Estimates, from a fitted model

-- ML-estimated band gap E_g of In8S1.28Te13.72 is 1.08 eV
-- ML-estimated band gap E_g of the rubidium potassium iodide Rb0.5K0.5I is 5.81 eV
-- ML-estimated band gap E_g of CsCu2TeS6 is 1.87 eV
-- ML-estimated band gap E_g of trigonal Ba1.2Sr1.8P6N8O6 (space group P-3) is 5.50 eV
-- ML-estimated band gap E_g of the strontium vanadium hafnium oxide Sr2V0.94Hf0.06O4 is 0.16 eV
-- ML-estimated band gap E_g of the zinc cadmium scandium selenide Zn0.92Cd0.08Sc2Se4 is 1.57 eV
-- ML-estimated band gap E_g of the barium nickel sulfide Ba0.25Ni0.75S1.92 is 1.02 eV
-- ML-estimated band gap E_g of NaNd0.75La0.25Ga4S8 is 3.19 eV
-- ML-estimated band gap E_g of the gallium indium tin selenide Ga3.4In0.6SnSe7 is 2.40 eV
-- ML-estimated band gap E_g of the sodium zinc oxide Na2ZnO3 is 2.84 eV
-- ML-estimated band gap E_g of Mg4Al6Ge5Se11 is 2.38 eV
-- ML-estimated band gap E_g of Rb0.99K0.01Cr5S8 is 1.46 eV